# Properties predicted by machine learning for real and hypothetical materials (not calculations)

With ML-r2SCAN+rVV10 shifted to the HSE06 gap, we obtain for N12H18 [R-3] a RI at 589 nm (polarization ⊥ c) of 1.6. Calculations on Mg2SbCrN4 [I-42m] with ML-r2SCAN shifted to the HSE06 gap yield a RI at 589 nm (polarization ⊥ c) of 2.8. With ML-r2SCAN+rVV10 shifted to the HSE06 gap, we obtain for Cs4Ag2BiSb [P-6m2] a RI at 589 nm (polarization ⊥ c) of 3.6. Calculations on TlZn(NO2)3 [R3] with ML-r2SCAN shifted to the HSE06 gap yield a RI at 589 nm (polarization ⊥ c) of 1.9.